We used a machine-learned model to estimate what the named method would give for every value below; these are not calculations or measurements. Some random noise has been added.

For reference, the estimated HSE06 binding energy (positive if they attract) (between neutral defects) for the Pd–Si complex (Pd_i–Si_O) in cubic Sc2O3 is 4.8 eV.
With the estimated HSE06 functional, the binding energy E_b (neutral defects, positive means attraction) for chromium substituting for germanium paired with an oxygen-site vacancy (Cr_Ge–V_O) in rutile germanium dioxide (P4₂/mnm, No. 136) works out to about 1.22 eV.
When La(Sn)–Hf(i) in tetragonal SnO is treated with estimated HSE06, the binding energy (neutral defects, positive if bound) is about 0.17 eV.
System: an Al–H defect pair (Al_i–H_i) in rutile (TiO2); functional: estimated HSE06; binding energy (neutral pair from neutral constituents, energy released on pairing): -0.04 eV.
The estimated HSE06 value of the binding energy of the complex (> 0 is attractive) for neutral pair from neutral constituents for the (W_i–As_Zr) defect complex in zircon (ZrSiO4) is about 4.0 eV.
In the estimated HSE06 description of the tungsten-on-Mo substitution as a nearest neighbour of one palladium atom in place of a host Mo atom in monolayer MoSe2, the binding energy (neutral pair relative to its separate neutral parts, positive if bound) is 1.02 eV.
The binding energy (positive if they attract) (between neutral defects) that estimated HSE06 assigns to Co on Si's site next to interstitial S in 4H-SiC (P63mc) is about 4.13 eV.
